compound	symmetry	method	remark	predicted VBM–CBM gap [eV]
HgLu24Zn11O48	Imm2, #44	ML-DFT-r2SCAN	-	2.27
Ni7CoB8	Cmm2, #35	ML-DFT-r2SCAN	-	0.00
CrN2O6	P1, #1	ML-r2SCAN+rVV10	-	0.99
Np2Ge2Te	R-3m, #166	ML-r2SCAN+D4	-	0.00
Al2SiO5	P63/mmc, #194	ML-DFT-r2SCAN	-	4.99
TaP3B	P4mm, #99	ML-DFT-r2SCAN	-	0.00
AuAg3S2	Ibam, #72	ML-DFT-r2SCAN	-	1.20
YTbLi2Te4	P2/m, #10	ML-r2SCAN+rVV10	4f levels left out	1.08